Rough figures, taken from calculations and perturbed at random.

In the case of LaSn3(111) (Pm-3m)/Bi2GeTe4(0001) (R-3m) (remark: this method failed a lab check: work of separation), the work per unit area to separate the interface into two free surfaces from approximate r²SCAN+rVV10 is about 0.61 J m⁻².
Approximate r²SCAN predicts the energy of the highest-lying transition state in which the impurity atom moves for migration of the In_Ti–v_Ti pair in titanium(IV) oxide (I41/amd, tetragonal, anatase, charge state -5) (remark: The guest and the vacancy have formal charges of one sign, so they may repel, and be kept together only by the definition) to be about 1.79 eV.
We consider I-4 Zr3Te(110) on P4/nmm SnO(001) (remark: this method failed a lab check: work of separation), for which the approximate r²SCAN+rVV10 work per unit area to separate the interface into two free surfaces is about 1.4 J m⁻².
Note that the approximate r²SCAN+rVV10 with HSE06 band edges valence band lineup (PbI2 measured from CdCl2) for monolayer CdCl2 stacked on monolayer PbI2 (remark: this method failed a lab check: barrier for holes) is 2.7 eV.
Estimated conduction band lineup (PdS2 measured from MoSTe) for monolayer PdS2 stacked on monolayer MoSTe (approximate r²SCAN+rVV10 with HSE06 band edges): about -0.74 eV.
For a Ga-for-Ti substitution paired with a missing O atom in rutile titanium(IV) oxide (P42/mnm, tetragonal) (remark: sensitive to the host's soft mode), the relative energy of the most stable configuration found at 3.49 Å separation (q = +1, closest pair set to zero) expected from approximate r²SCAN is 0.2 eV.
Approximate HSE | a missing Hf atom paired with a missing O atom in hafnium dioxide (Pca21, orthorhombic) (remark: the host may rearrange around v_Hf–v_O(+2); a lower state of v_Hf–v_O(+2) may be missing; the host may rearrange around v_Hf–v_O(+1)) | trap level E_t − E_v (2+/+) | about 1.3 eV
[approximate r²SCAN+rVV10 with HSE06 band edges] The conduction band lineup (HfNCl measured from Mo0.5W0.5Te2) for monolayer HfNCl stacked on monolayer MoxW1−xTe2 (x = 0.5) is about -0.98 eV.
Note on Si on Hf's site next to a vacancy of O in HfO2 (Pca21): trap level E_t − E_v (3-/4-) with approximate HSE is 4.66 eV.
Going by approximate r²SCAN, the pair binding energy (N_B^0 + N_B^0 → (N_B–N_B)^0, energy released on pairing) for N on B's site next to N on B's site in h-BN (P63/mmc) should be about -0.12 eV.
For a Σ19(331) boundary in copper with sulfur replacing the host atom at the spacious site in a cell enlarged 2-fold, the approximate r²SCAN (VASP, on a learned potential's structure, cutoff ev: 450, mesh ang: 32) GB segregation energy E_seg per defect is -0.89 eV.
For an As-for-Si substitution paired with a native C interstitial in 4H-carborundum (P63mc, hexagonal), the pair binding energy (As_Si^+ + C_i^2- → (As_Si–C_i)^-, energy released on pairing) at the approximate r²SCAN level of theory is 1.63 eV.
